Estimates, from a fitted model

ML-estimated band gap [electronvolts]:
K₂Te₁₀Pd, 0.71
FeAlS3, 1.35
La₄SnS₇, 2.22
Ga2SnCdS6, 2.72
Zn₃LiSn₂O₆, 2.79
Cs₂RuO₃, 0.85
CuIn₀.₃Al₀.₇S₂, 2.58
Er₂Zr₂O₇, 4.80
BaAg₂SnTe₄, 0.88
RbPrBr4, 4.77
CsLaZrO₄, 5.05
GaTe4Mg2Ag, 1.90
LaFe₂BiSe₆, 0.40
Sr₃SnI₂, 1.42
Ga1.14Sb0.86Se0.15, 0.70
ZnGa₂Se₂S₂, 2.96
In7Sb3As4, 0.13
NiO0.97F0.03, 3.86
TiIn₅Te₈, 0.55
As₃BrO₁₂Zn₅, 4.23
Ag₃SeBr (#221), 0.83
Gd₃YO₆, 5.44
GaCu₃AgS₅, 1.37
NaLaO₂, 5.24